Approximate values from a learned model for real and hypothetical materials

Q: What does ML-DFT (r2SCAN) give for In1 Ta5 Zn6 [P2/m]?
A: The reflectance at the local minimum of the reflection spectrum is 47.5 %.

Q: What does ML-DFT (r2SCAN) give for Al1 V12 Zn3 [Pmmm]?
A: The reflectance at the local minimum of the reflection spectrum is 54.9 %.